Output of a DFT surrogate for real and hypothetical materials (not simulated directly)

Calculations on BaMn2Te2 (P-4, No. 81) with ML-DFT (r2SCAN) yield a clamped-ion dielectric permittivity ε(∞) of 8.
With ML-hybrid DFT (HSE06), we obtain for BeCdS2 (I-42d, No. 122) a clamped-ion dielectric permittivity ε(∞) of 5.2.
Calculations on LiNdSe2 (R-3m) with ML-DFT (r2SCAN) yield a high-frequency dielectric constant ε_∞ (r2SCAN) of 6.3.
Calculations on As7Ba6Na9 (Pm, No. 6) with ML-DFT (r2SCAN) yield a clamped-ion dielectric permittivity ε(∞) of 7.7.
Calculations on Na2O3Pd (Cmc21, No. 36) with ML-hybrid DFT (HSE06) yield a clamped-ion dielectric permittivity ε(∞) of 4.4.
Calculations on OSiSr3 (Cc, No. 9) with ML-DFT (r2SCAN) yield a clamped-ion dielectric permittivity ε(∞) of 11.
Calculations on BaCo4O7Ru (Cc, No. 9) with ML-HSE06, on the structure from r2SCAN+U yield a clamped-ion dielectric permittivity ε(∞) of 5.3.
Calculations on SrZrSeS2 (Pnma) with ML-DFT (r2SCAN) yield a clamped-ion dielectric permittivity ε(∞) of 8.
Calculations on RbTlO2 (R-3m) with ML-hybrid DFT (HSE06) yield a clamped-ion dielectric permittivity ε(∞) of 4.3.
With ML-DFT (r2SCAN), we obtain for K2HgSe (Fm-3m) a clamped-ion dielectric permittivity ε(∞) of 5.5.
With ML-DFT (r2SCAN), we obtain for I2Sr (Pbca, No. 61) a high-frequency dielectric constant ε_∞ (r2SCAN) of 3.7.
With ML-hybrid DFT (HSE06), we obtain for ordered Sr0.75Ca0.25WO3 (C2/m, No. 12) a clamped-ion dielectric permittivity ε(∞) of 6.5.